The numbers that follow are not calculations or measurements: all are machine-learned estimates of what the specified method would give. Some random noise has been added.

The surrogate r2SCAN meta-GGA relaxed work of separation (cost per unit area of detaching the film, with the impurity on the more favourable face) for Ir (111) in contact with ZrO2 (001) (baddeleyite type) across an interface containing 9.9 atoms of S per square nanometre (remark: not checked against measurements) is 0.01 J m-2.
The surrogate HSE06 hybrid DFT value of the pair binding energy for neutral defects (positive = bound) for F incorporated on the S sublattice next to F incorporated on the S sublattice in 2H-WS2 (P63/mmc) is 0.6 eV.
When interstitial B next to interstitial Pd in zinc-blende SiGe (F-43m, an ordered alloy) is treated with surrogate HSE06 hybrid DFT, the binding energy of the complex (isolated defects minus complex) for neutral pair from neutral constituents is 1.51 eV.
Note on Al on Si's site next to interstitial Nb in 4H-SiC (P63mc): complex binding energy for neutral pair from neutral constituents (positive means attraction) with surrogate HSE06 hybrid DFT is about 3.8 eV.
In the surrogate HSE06 hybrid DFT description of the complex formed by an interstitial vanadium atom and an interstitial silver atom in CaF<sub>2</sub> (calcium fluoride) (Fm-3m, cubic), the E<sub>bind</sub> (neutral defects, energy cost of separating the pair) is -0.7 eV.
In surrogate HSE06 hybrid DFT, the binding energy (positive if they attract) (between neutral defects) associated with the O-P pair (O_i–P_O) in rutile GeO2 (P4_2/mnm) is 3.07 eV.
Surrogate r2SCAN+rVV10 predicts the impurity-modified work of separation for the Ag (001)/Ti-terminated 211 MAX-type Ti2SC (0001) junction incorporating S at 3/4 monolayer coverage (remark: this method has passed no lab check, and failed one on pairs that react) to be about 1.19 J m-2.
Question: For Pt (111) in contact with TiO2 (110) (rutile type) across an interface containing 7.8 atoms/nm² of Mg (remark: this method failed a lab check: a work of adhesion's change between two substrates), what is the relaxed work of separation (impurity left on the energetically preferred surface) in surrogate r2SCAN+rVV10? Answer: about 2.8 J m-2.
